Predictions of a model fitted to DFT for known or invented materials (not first-principles results):

formula	symmetry	theory	vibrational free energy (50 K) [meV/atom]
Ce$_2$Ga$_2$La$_4$O$_{19}$Si$_4$	R3, #146	ML-r2SCAN+U	72.7